# A fitted model's guesses

Compound	Symmetry	System	Theory	Remark	Result
Zn$_2$Ag$_7$O$_5$	C2/m	-	ML-HSE06	-	predicted band gap E$_g$ 0.00 eV
SiO$_2$/HfO$_2$ (amorphous, oxide dipole layer with Po/Ga = 75/25)	-	-	ML-r2SCAN	a learned potential made the glass; this method failed a lab check; the HfO2 is largely crystalline	V$_t$ shift -0.720 V
Ba$_2$CuO$_2$(BO$_3$)	P2/m	Mg-for-Cu substitution (Mg$_\text{Cu}$), defect formation energy minimized over growth conditions	ML-r²SCAN with HSE06 band edges	further charges may be stable	defect formation energy with E$_F$ halfway between the VBM and CBM 1.38 eV
NbO$_2$Te$_3$	P2$_1$/m	(10-1) slab	ML-r2SCAN	-	energy of adsorption of SH (r²SCAN meta-GGA) 0.31 eV
Sb$_{10}$H$_{15}$C$_9$O$_{11}$	P23	-	ML-r²SCAN+rVV10	-	m$_h$* 7.2 m_0
Pa(SO4)2F	P-3m1	-	ML-r2SCAN	-	CBM effective mass 5.4 m_0
NaLaGa$_4$S$_8$	Fddd	-	ML-HSE06	-	high-frequency dielectric constant ε$_∞$ 5.10
CaAuTeSe	Pmma	(012) slab	ML-r²SCAN+rVV10	-	specific surface energy 0.48 J m⁻²